Estimates, from a fitted model

Table. ML-estimated formation enthalpy [eV per atom].
CdB2O4 (Fd-3m) -2.4
Y4Ba -0.01
K2HgCl3 -1.7
Ni3CdIrO6 -1.2
Co2SiPt -0.41
As0.12P0.88 -0.04
RbHCl2 -1.5
samarium oxyiodide -3.0
ruthenium tetroxide -0.64
YSi3 -0.43
Er0.2Tm0.8Pt3 -1.0
Ce2BaO4 -3.6
LaH12Cl3O6 -1.4
Cu3PdSe2 -0.21
FeClS -0.8
Lu2.97V0.03Fe5O12 -2.6